Machine-learning estimates, not calculations

Task: estimate the ML-predicted r²SCAN+rVV10 result for cubic platinum(111) on top of rhombohedral indium fluoride (01-12) (remark: this method failed a lab check: work of separation).
Answer: separation work 0.74 J/m²

Task: estimate the ML-predicted r²SCAN+rVV10 result for orthorhombic tantalum iridium telluride (001) on top of cubic aluminum(110).
Answer: separation work 0.57 J/m²

Q: What does ML-predicted r²SCAN+rVV10 give for trigonal lead metaantimonate (10-11) on top of tetragonal barium molybdate (101)?
A: The separation work is 0.81 J/m².

Q: What does ML-predicted r²SCAN+rVV10 give for orthorhombic SrCaSi(100) on top of cubic magnesium oxide (100)?
A: The separation work is 0.39 J/m².

Task: estimate the ML-predicted r²SCAN+rVV10 result for R-3m Bi(0001) on Fm-3m TiC(100).
Answer: separation work 0.62 J/m²

Task: estimate the ML-predicted r²SCAN+rVV10 result for tetragonal Ti₄O₅(101) on top of cubic SrHg(110).
Answer: separation work 1.74 J/m²

Task: estimate the ML-predicted r²SCAN+rVV10 result for P63mc Ru7B3(0001) on R-3m RbLaS2(0001) (remark: this method failed a lab check: work of separation).
Answer: separation work 0.44 J/m²

Task: estimate the ML-predicted r²SCAN+rVV10 result for the lanthanum(001)/strontium molybdate(IV) (110) interface (remark: this method has passed no lab check, and failed one on pairs that react).
Answer: ideal work of separation (W_sep) 2.32 J/m²